Neural-network predictions (not first-principles results).

[ML-r²SCAN] ZnTeF6 (R-3), at 300 K: frequency below which heat is carried (90%) = 209 cm-1